BaBON (No. 161) / ML-HSE06 / predicted band gap 4.2 eV
LaMoO3 (R-3) / ML-HSE06 / predicted band gap 3.0 eV
V$_{6}$MnBaPF$_{29}$ (No. 1) / ML-HSE06 / predicted band gap 2.8 eV
Sn$_{2}$Ni$_{6}$Co$_{6}$TeSe$_{2}$S (No. 107) / ML-HSE06 / predicted band gap 0.0 eV
Cu$_{3}$Ti$_{10}$Li$_{2}$Ba$_{12}$O$_{39}$ (No. 4) / ML-HSE06 / predicted band gap 1.5 eV
SmZn2O5 (Pbam) / ML-HSE06 (remark: 4f levels left out) / predicted band gap 1.0 eV
SrNiGeO$_{4}$ (No. 62) / ML-HSE06 / predicted band gap 4.5 eV
Cd$_{7}$Sr$_{8}$GdO$_{16}$ (No. 12) / ML-HSE06 / predicted band gap 0.0 eV